# A fitted model's guesses for materials that may not exist

Calculations on the (131) surface plane of Ra-Cu-Au compound RaCu₂Au₃ in #65 with ML-r2SCAN yield a work function of 3.34 eV.

With ML-r2SCAN, we obtain for the (021) surface plane of Ti-Nb-Ru compound TiNbRu₂ in #65 a work function of 3.84 eV.

With ML-r2SCAN, we obtain for the (110) surface plane of Mg-In-Sn compound Mg₅In₂Sn in #139 a work function of 3.81 eV.

Calculations on the (111) surface plane of Nb₃V₄Ni₂O₂₁ (niobium vanadium nickel oxide) in #205 with ML-r2SCAN yield a work function of 7.08 eV.

With ML-r2SCAN, we obtain for the (010) surface plane of HfNb₅C₄ (hafnium niobium carbide) in #12 a work function of 3.51 eV.

With ML-PBEsol, we obtain for the (101̄0) surface plane of Bi₃CY₅ in #193 a work function of 3.92 eV.

With ML-r2SCAN, we obtain for the (101̄0) surface plane of Co-Au compound Co₅Au in #164 a work function of 4.71 eV.

With ML-r2SCAN, we obtain for the (0001) surface plane of Ca₃MgGa₆Si₁₃ (calcium magnesium gallium silicide) in #164 a work function of 3.98 eV.

Calculations on the (321) surface plane of Mg-Ca compound Mg₅Ca₃ in #140 with ML-r2SCAN yield a work function of 3.16 eV.

Calculations on the (112̄2) surface plane of YCu₂BiSb₄ (yttrium copper bismuth antimonide) in #193 with ML-r2SCAN+rVV10 yield a work function of 4.35 eV.

Calculations on the (130) surface plane of Ir₃Ge₂ (iridium germanide) in #63 with ML-r2SCAN yield a work function of 4.98 eV.

Calculations on the (111) surface of ZrVO4 in Fmmm with ML-r2SCAN+rVV10 yield a work function of 4.81 eV.